Crystal, Symmetry, Case, Method, Remark, Result
HfMg₂Ga₁₂PtO₂₄, R32, "interstitial Ga, at the allowed chemical potentials that minimize its formation energy", ML-r²SCAN with HSE06 band edges, further charges may be stable, formation energy with the Fermi level at midgap 3.3 eV
In0.5625Al0.4375As/Hg0.4375Zn0.25Mg0.3125S0.5Te0.5 on GaAs0.125Sb0.875(110), -, -, ML-HSE06+SOC, this method failed a lab check, ΔE_v (In₀.₅₆₂₅Al₀.₄₃₇₅As relative to Hg₀.₄₃₇₅Zn₀.₂₅Mg₀.₃₁₂₅S₀.₅Te₀.₅) 0.3 eV
Y₂Pd₃Cu, Pmm2, -, ML-r2SCAN, -, rigidity modulus 24 GPa
UTi₃Re₄(104) surface, Pmmm, -, ML-r2SCAN, -, work function φ 4.1 eV